Estimates, from a fitted model

# ML-estimated ΔH_f [eV/atom]; ML-estimated bulk modulus [GPa]; ML-estimated Debye θ [K]; ML-estimated volume per atom [Å³/atom]
Ge0.8Si0.2O2: -2.20 58 422 12.73
Si₂Ru: -0.50 199 600 13.81
ZnNi₂Ag (P4/mmm): -0.05 136 315 13.09
Pd₂MnGa: -0.58 138 247 14.65
Cl₃CaK: -2.60 23.7 253 28.6
Li3Sn2Au3Se2S8: -0.55 31.9 202 22.2
CdCO2: -1.18 63 290 13.15
Li₄Ru₅O₁₂ (P3̄m1): -1.50 128 462 10.12
C₂IN: 0.55 11.2 149 23.5
Tl₄CdF₆: -1.88 29.2 154 19.87
Ca3P4: -1.09 57 416 22.6
Rb₂Si₄O₉: -2.99 85 540 13.20
LaMn₂: -0.03 55 215 20.3
CrCl₄ (P4₂/mnm): -1.09 13.4 194 24.1
Ca2ZrSiN4: -1.53 127 551 13.51
LaRh (Cmcm): -0.72 76 177 23.4
PbS2: -0.36 56 206 23.6
GdSi₂ (gadolinium disilicide): -0.61 91 336 18.61
CsSr₂Br₅: -2.38 16.7 144 37.6
Fe0.77Co0.25Se: -0.35 39.3 213 19.14
Mg₆Cr₃As₇: -0.54 59 272 19.46
Ba3RuO7 (Pna21): -2.22 75 293 15.89
LiZnF₃: -2.86 79 464 10.26
IF₃ (iodine trifluoride): -1.33 13.5 174 17.30
GdNi₀.₉₃Co₀.₀₇S₂.₉₆₈: -1.36 85 315 18.41
Tb₄NiSb₁₂: -0.66 70 239 25.6
YbB₃ (Pmmn): -0.52 166 498 10.52
CoRu3: 0.04 280 500 13.00
Hg₂HfO₄: -1.86 93 206 14.50
Nd4Rb3Re3O18: -2.60 78 309 15.44
MnSb6Pt: -0.25 67 211 25.6
Cs₆Dy₂S₃Cl₂₄: -1.56 12.1 141 31.4